A machine-learned model estimated all of the following values to approximate the stated functional; they are not calculations or measurements. Some random noise has been added.

Based on ML-estimated r2SCAN, the interface segregation energy for the NiGe/SiGe(001) heterointerface hosting an interstitial Pd atom (remark: an idealized interface) is estimated at about -1.7 eV.
With exchange and correlation described by ML-estimated r2SCAN, the segregation energy for one Mg atom in place of a host Si atom where BaGe6 meets Si(110) (remark: an idealized interface) is -2.6 eV.
Method: ML-estimated r2SCAN; property: segregation energy (best interface site versus semiconductor bulk, negative values favour pile-up); structure: H at an interstitial site sitting between the GdSi2 film and the Ge(001) surface (remark: an idealized interface); value: -1.6 eV.
The value we adopt for the ML-estimated r2SCAN segregation energy per dopant atom of one Ta atom in an interstitial position placed at the Pb (fcc)-on-Si(111) interface (remark: an idealized interface) is -1.5 eV.
Our ML-estimated r2SCAN estimate of the segregation energy (minimum dopant energy over interface sites minus its energy within the semiconductor) for an extra Cu atom between lattice sites at the interface between Ta2AlC and Si(001) (remark: an idealized interface) is about -1.7 eV.
For the segregation energy per dopant atom of Au at an interstitial site at the buried interface of ScIn3-covered Si(001) (remark: an idealized interface), ML-estimated r2SCAN yields -3.32 eV.
Checked the ML-estimated r2SCAN bulk-to-interface transfer energy (dopant energy at the best interface site minus that in the semiconductor) for a single Pd interstitial in the interfacial region of Hf5Si3 (Mn5Si3 type)/Ge(110) (remark: an idealized interface) and got -1.9 eV.
The ML-estimated r2SCAN result for the best-site segregation energy of an interstitial vanadium atom at an interface site in the GdSi2/Si(110) stack (remark: an idealized interface) is -3.0 eV.
We consider substitutional B on the Si site located at the SiGe(110)/CoSi boundary (remark: an idealized interface), for which the ML-estimated r2SCAN segregation energy per dopant atom is -0.1 eV.
Q: What is the ML-estimated r2SCAN segregation energy for an extra Au atom between lattice sites located at the Si(001)/YGe boundary (remark: an idealized interface)? A: -2.31 eV.
For one W atom in an interstitial position at an interface site in the Fe3Si/SiGe(110) stack (remark: an idealized interface), the dopant segregation energy (best interface site relative to the semiconductor interior, negative if the interface is preferred) at the ML-estimated r2SCAN level of theory is -3.6 eV.
For the bulk-to-interface transfer energy (dopant energy at the best interface site minus that in the semiconductor) for a single H interstitial in the interfacial region of Y2Au (relaxed from COD 2018284)/Ge(001) (remark: an idealized interface), the ML-estimated r2SCAN value is -2.3 eV.
ML-estimated r2SCAN segregation energy (minimum dopant energy over interface sites minus its energy within the semiconductor) for a single Bi atom replacing Si at the interface of SiGe(001) with an overlayer of Re (remark: an idealized interface): -1.20 eV.
Evaluating the interfacial segregation energy for interstitial F at the interface of Re2P on Si(001) (remark: an idealized interface) with ML-estimated r2SCAN gives -1.9 eV.
